Estimates, from a fitted model

Table. ML-estimated volume per atom [Å³].
YbSn10Fe2 23.0
Bi6As3S4Cl [Pnma] 26.0
Nd4Ru16I23 27.6
Ta4Os2N 14.68
HoAgGa 20.4
Ga7Pb7F34 13.64
Na0.04Li0.96Ca3OsO6 12.13
FeH2C2O4 12.69